compound	symmetry	functional	predicted electronic band gap [eV]
V2AsSN	P3m1, trigonal	ML-HSE06	0.00
LiMgAl3TlN5	P1, triclinic	ML-HSE06	2.76
Sr4LiMn3S3	Im-3m, cubic	ML-HSE06	0.03
Ag2GeTeS2	P21, monoclinic	ML-G0W0 with spin-orbit coupling	1.39
La4Ti3O12	R32, rhombohedral	ML-HSE06	4.38
BaCd2HgTe4	I4/mcm, tetragonal	ML-HSE06	1.31
TlCa(TiO3)2	C2/c	ML-HSE06	1.72
NaMn2V2H7S2O9	Pna21, orthorhombic	ML-HSE06	3.13